# A fitted model's guesses for possibly hypothetical materials

WSi on amorphous ZrO2 with 4.5 O/nm² between them by ML-r2SCAN (remark: a learned potential made the glass; this method failed a lab check) => effective gate work function φ_m,eff 4.3 eV
orthorhombic C22H32Br2O5 in Cmce, #64 by ML-r2SCAN+rVV10 => G 5 GPa
RbMgTeBr in R3m by ML-r2SCAN+rVV10 => CBM effective mass 0.3 m_e
trigonal Ir2PtO6 (2-1-11) surface in P-31m, #162 by ML-r2SCAN+rVV10 => WF 6.1 eV
BaO-terminated cubic perovskite-type BaZrO3(001) with a CuAu(101) overlayer by ML-r2SCAN+rVV10 (remark: this method failed a lab check) => interfacial cleavage energy 0.8 J/m²
tetragonal Ti2Tb2O5Se2 in I4/mmm, #139 by ML-HSE06 => high-frequency dielectric constant ε_∞ 6.1
Mg2Ni3Ta in P-3m1 by ML-r2SCAN => bulk elastic modulus 135 GPa
Ac6PtI10 in P-1, (001) surface, from the bulk band edges by ML-HSE06 => IP 4.1 eV
orthorhombic Ga4Sc5 (010) surface in Pnma, #62 by ML-r2SCAN => WF 4.4 eV
orthorhombic Zr5Ti (010) surface in Cmmm, #65 by ML-RPBE => DFT-RPBE adsorption energy E_ads of C -0.2 eV
a-La-Sc-O-N (cation ratio La:Sc = 50:50, N/(N+O) = 0.36) by ML-r2SCAN+rVV10 (remark: a learned potential made the glass) => Young's modulus 95 GPa
Td-WTe2 contact to ML MoSi2N4 by ML-r2SCAN+rVV10 => work of separation without relaxation 0.3 J/m²
amorphous Sb51Ge10Te39 by ML-r2SCAN+rVV10 (remark: a learned potential made the glass) => mass density (ρ) 5.9 g cm⁻³
CsLiPtCl6 in P312 by ML-HSE06 => predicted band gap 3.6 eV
rhombohedral Ga2ZnS4 (0001) surface in R-3m, #166, from the bulk band edges by ML-r2SCAN => IP 5.2 eV
Na4Ag8Sn3Te12 in C2 by ML-HSEsol => predicted band gap 0.9 eV